Ir7Ba2O18 in No. 2 by ML-r²SCAN → transport spin polarization -13 %
NaMg5Ni2O8 in I4 by ML-r²SCAN+U → transport spin polarization 100 %
MgMn2P3O12 in No. 167 by ML-r²SCAN+U → transport spin polarization 100 %
EuBa2TeO6 in No. 14 by ML-r²SCAN → transport spin polarization 95 %
SnCu2La in No. 63 by ML-r²SCAN → transport spin polarization 4 %
V5Zn4Co35Au6 in P6/mmm by ML-r²SCAN → transport spin polarization 50 %
PtFe2CuO4 in No. 166 by ML-r²SCAN+U → transport spin polarization 25 %
Ti3CuEu4O12 in No. 2 by ML-r²SCAN → transport spin polarization 100 %
V6Ta5Ag in No. 65 by ML-r²SCAN → transport spin polarization 2 %
Co4MgCu3O12 in No. 204 by ML-r²SCAN+U → transport spin polarization -65 %
Sc4MnNi5 in P4/mmm by ML-r²SCAN → transport spin polarization 23 %
CuDy6Ge2 in No. 189 by ML-r²SCAN (remark: 4f moments left out) → transport spin polarization 35 %